{"compound": "Ag₂CdSnS₄", "space_group": "Pc", "system": "substitutional Zn on the Sn site", "method": "ML-hybrid DFT (HSE06)", "remark": "further charges may be stable", "transition level above valence band (0/-1) [eV]": 0.5}
{"compound": "MgF2", "space_group": "Pnma", "system": "F vacancy", "method": "ML-DD-RSH-CAM", "remark": "further charges may be stable", "transition level above valence band (0/-1) [eV]": 9.3}
{"compound": "CaSnSi₃O₉", "space_group": "P6̄c2", "system": "substitutional Al on the Sn site", "method": "ML-r²SCAN with HSE06 band edges", "remark": "further charges may be stable", "transition level above valence band (0/-1) [eV]": 1.9}
{"compound": "FeSbS", "space_group": "P2₁/c", "system": "substitutional N on the S site", "method": "ML-r²SCAN with HSE06 band edges", "remark": "further charges may be stable", "transition level above valence band (0/-1) [eV]": 0.9}
{"compound": "SrMg₂N₂", "space_group": "P3̄m1", "system": "substitutional Au on the Mg site", "method": "ML-hybrid DFT (HSE06)", "remark": "further charges may be stable", "transition level above valence band (0/-1) [eV]": 1.2}
{"compound": "full-Heusler Fe₂TiSi", "system": "substitutional Al on the Si site", "method": "ML-r²SCAN with HSE06 band edges", "remark": "further charges may be stable", "transition level above valence band (0/-1) [eV]": 0.0}
{"compound": "scandium carbodiimide", "space_group": "R3̄c", "system": "substitutional Cr on the Sc site", "method": "ML-r²SCAN with HSE06 band edges", "remark": "further charges may be stable", "transition level above valence band (0/-1) [eV]": 3.7}
{"compound": "K2PO3F", "space_group": "C2/c", "system": "interstitial F", "method": "ML-hybrid DFT (HSE06)", "remark": "further charges may be stable", "transition level above valence band (0/-1) [eV]": 1.9}
{"compound": "La₂SnS₅", "space_group": "Pbam", "system": "substitutional N on the Sn site", "method": "ML-r²SCAN with HSE06 band edges", "remark": "further charges may be stable", "transition level above valence band (0/-1) [eV]": 0.4}
{"compound": "SrMg₂₄Zn₇S₃₂", "space_group": "P4̄3m", "system": "antisite Sr on the Mg sublattice", "method": "ML-r²SCAN with HSE06 band edges", "remark": "further charges may be stable", "transition level above valence band (0/-1) [eV]": 4.3}
{"compound": "InAsSe₃", "space_group": "C2/m", "system": "substitutional Si on the In site", "method": "ML-r²SCAN+rVV10 with HSE06 band edges", "remark": "further charges may be stable", "transition level above valence band (0/-1) [eV]": 0.8}
{"compound": "dialuminum triselenide", "space_group": "I4₁/amd", "system": "substitutional vanadium on the Al site", "method": "ML-DD-RSH-CAM", "remark": "further charges may be stable", "transition level above valence band (0/-1) [eV]": 1.3}
{"compound": "Cu₂CdSiSe₄", "space_group": "Pmn2₁", "system": "substitutional N on the Se site", "method": "ML-r²SCAN with HSE06 band edges", "remark": "further charges may be stable", "transition level above valence band (0/-1) [eV]": 0.4}
{"compound": "ordered Hg₀.₂₅Zn₀.₇₅Te", "space_group": "Pmn2₁", "system": "substitutional Li on the Zn site", "method": "ML-hybrid DFT (HSE06)", "remark": "further charges may be stable", "transition level above valence band (0/-1) [eV]": 0.0}
{"compound": "NaAlMoO₄F₂", "space_group": "C2/m", "system": "substitutional Zr on the Al site", "method": "ML-r²SCAN with HSE06 band edges", "remark": "further charges may be stable", "transition level above valence band (0/-1) [eV]": 4.7}
{"compound": "Ba₆Ca₄V₆O₂₅", "space_group": "P3̄", "system": "Ca self-interstitial", "method": "ML-r²SCAN with HSE06 band edges", "remark": "further charges may be stable", "transition level above valence band (0/-1) [eV]": 4.4}
{"compound": "Zn2GeSiN4", "space_group": "I-4", "system": "Cu on Zn's site", "method": "ML-DD-RSH-CAM", "remark": "further charges may be stable", "transition level above valence band (0/-1) [eV]": 2.8}
{"compound": "C₁₇H₁₇N₃O", "space_group": "P2₁", "system": "H vacancy defect", "method": "ML-hybrid DFT (HSE06)", "remark": "further charges may be stable", "transition level above valence band (0/-1) [eV]": 2.9}
{"compound": "lithium indate", "space_group": "R3̄m", "system": "antisite Li on the In sublattice", "method": "ML-hybrid DFT (HSE06)", "remark": "further charges may be stable", "transition level above valence band (0/-1) [eV]": 0.9}
{"compound": "ZnAl2Te4", "space_group": "Fd-3m", "system": "Zn on Al's site", "method": "ML-r²SCAN with HSE06 band edges", "remark": "further charges may be stable", "transition level above valence band (0/-1) [eV]": 0.1}
{"compound": "Ti₃Pd₄As₄", "space_group": "I4̄2m", "system": "substitutional Al on the Ti site", "method": "ML-hybrid DFT (HSE06)", "remark": "further charges may be stable", "transition level above valence band (0/-1) [eV]": 0.2}
{"compound": "Be₂Ge₂As₃P", "space_group": "C2", "system": "substitutional Mg on the P site", "method": "ML-hybrid DFT (HSE06)", "remark": "further charges may be stable", "transition level above valence band (0/-1) [eV]": 0.5}
{"compound": "AlN", "space_group": "P63mc", "system": "Mg on Al's site", "method": "ML-r²SCAN with HSE06 band edges", "remark": "further charges may be stable", "transition level above valence band (0/-1) [eV]": 1.0}
{"compound": "BaLuGaF6", "space_group": "P3m1", "system": "Ba on Lu's site", "method": "ML-r²SCAN with HSE06 band edges", "remark": "further charges may be stable", "transition level above valence band (0/-1) [eV]": 1.6}